Output of a DFT surrogate for materials that may not exist (not simulated directly).

Sc<sub>3</sub>Ir<sub>2</sub>PdSn<sub>3</sub> in P-62m
functional: ML-DFT-r2SCAN
bulk modulus K: 136 GPa